Ca2Ni4Pt3Sb in P-4m2, #115
functional: ML-r2SCAN
mean interband ε2 from 800 to 2500 nm: 42.0